Approximate values: calculated results with some random noise added.

In this work, the solute-vacancy binding energy (positive if they attract) for niobium-vacancy-assisted migration of niobium-site copper in bcc niobium (Im-3m, #229) at the approximate r2SCAN level is 0.36 eV.
Within the approximate r2SCAN approximation, the metastable transition level above valence band (+5/+4) for a complex of hafnium-site yttrium and oxygen-site carbon (Y_Hf–C_O) in HZO (Pc, #7, ordered mixed crystal) (remark: the host may rearrange around C_O–Y_Hf(+5); C_O–Y_Hf(+5) may not be converged) takes the value about 2.15 eV.
The approximate r2SCAN (Ansatz, on a learned potential's structure, grain ang: 13, mesh ang: 32, relaxed ang: 9) functional places the segregation energy per defect for a Σ13(134) grain boundary in Ir with C in hole 3 and F for its roomy atom and N for its tight atom at -1.94 eV.
Density functional theory with approximate r2SCAN+rVV10 with HSE06 band edges puts the conduction offset (film less substrate) for R-3m GeSb2Te4(0001) on P42/nmc HfO2(101) at -2.47 eV.
With the approximate r2SCAN functional, the segregation energy (from the interior of Si0.75Ge0.25) for Li_i at the Si/Si0.75Ge0.25(001) heterointerface (1.66×10¹⁴ cm⁻²) (remark: the alloy is an ordered stand-in) works out to 0.1 eV.
Note that the approximate r2SCAN+rVV10 with HSE06 band edges electron barrier for a CoGe(001) [C2/m]/CaF2(111) [Fm-3m] Schottky contact (remark: this method failed a lab check: a barrier's change between two metals on one substrate) is 3.6 eV.
Approximate r2SCAN+rVV10 unrelaxed work of separation for a W(111) contact to 1L-Bi2Se3 (remark: the sheet didn't stay whole): about 4.96 J/m².
